ML-r2SCAN gives Ba3Hf2O7 (space group No. 139) a hole effective mass m_p* of 2.82 m_e.
ML-r2SCAN predicts that a BePd/InAlP2(001) Schottky junction has a specific interface energy γ_i of 0.78 J/m2.
ML-r2SCAN gives the (001) surface of magnesium silicon nitride (space group No. 111) (from the bulk band edges) a valence band maximum below the vacuum level of 4.40 eV.
ML-r2SCAN+rVV10 predicts that zinc tin antimonide (space group No. 216) has a ΔH_f of -0.02 eV atom⁻¹.
ML-HSE06 predicts that a-(MgO)0.601(Al2O3)0.259(Ta2O5)0.14 (remark: a learned potential made the glass) has an estimated band gap E_g including band-tail states of 5.10 eV.
ML-r2SCAN+rVV10 predicts that Cs11Li4Bi3As2 (space group No. 11) has a lattice contribution to the thermal conductivity at 300 K (directional average, single isotope per element, r2SCAN + BTE) of 0.34 W/m·K.
ML-r2SCANh predicts that RbBa7Al2CuTe12 (space group No. 15) has a ΔH_f of -1.55 eV atom⁻¹.
ML-r2SCAN+rVV10 with HSE06 band edges predicts that CaO2H2(0001) (P-3m1)/InN(10-10) (P63mc) has a VBM of the film relative to the substrate of -2.30 eV.
ML-GW (G0W0 from r2SCAN) predicts that In31AlO48 (space group R3) has an estimated bandgap of 2.95 eV.
ML-r2SCAN predicts that Ti2N on Si(111) has a specific interface energy γ_i of 1.08 J/m2.
an ML model of a learned potential predicts that a-Si0.83Ta0.11Y0.06O1.35N0.45 has a density of 3.28 g cm⁻³.
ML-r2SCAN+rVV10 predicts that Hf2S3(TeS3) (space group No. 14) has a ΔH_f of -1.16 eV atom⁻¹.
ML-r2SCAN+rVV10 gives In7FeSb6Se2 (space group P4/nmm) a ħω_p of 1.59 eV.
ML-r2SCAN predicts that Si and Mn on each other's sites in Mn4Si3 (space group No. 23) (charge: 0) has a swap energy ΔE_swap for two nearby atoms of 1.97 eV.
ML-HSE06 predicts that the (10-10) surface of NaAs4O6(N3) (space group P6/mmm) (from the bulk band edges) has a valence band maximum below the vacuum level of 5.86 eV.
ML-r2SCAN+rVV10 gives a-(Al2O3)0.389(SiO2)0.319(MgO)0.292 (remark: a learned potential made the glass) a density of 2.91 g cm⁻³.
ML-r2SCAN predicts that B and Ir on each other's sites in Ca2Ir5B4 (space group No. 69) (charge: 0) has a swap energy ΔE_swap for two nearby atoms of 2.65 eV.
ML-r2SCAN gives the (112) surface of La8PtTa6MoO32 (space group No. 1) a specific surface energy of 1.13 J/m2.
ML-r2SCAN gives amorphous Si57Y36Ti7 oxide (remark: a learned potential made the glass) a form. energy of -3.25 eV atom⁻¹.
ML-r2SCAN+rVV10 with HSE06 band edges predicts that a N(Mg) center in ordered Mg0.5Cd0.25Zn0.25Se (space group No. 121) (in the growth regime where the defect forms most readily) (remark: further charges may be stable) has a ΔH_f (E_F = E_VBM + E_g/2) of 3.67 eV.
ML-r2SCAN+rVV10 with HSE06 band edges predicts that InGaN2(010) (Pmc21) [wurtzite (10-10)] covered by Al(111) (Fm-3m) (remark: this method failed a lab check) has an n-type SBH of -0.11 eV.
ML-r2SCAN gives CuS on Ga2AsP(001) a specific interface energy γ_i of 0.37 J/m2.
ML-r2SCAN gives the (0001) surface of Ti2MnPdSb2 (space group No. 160) a work function φ of 3.65 eV.
ML-HSE06 gives the (10-2) surface of Ga3Cu3Sn3Te4As8 (space group No. 1) (from the bulk band edges) a valence band maximum below the vacuum level of 5.08 eV.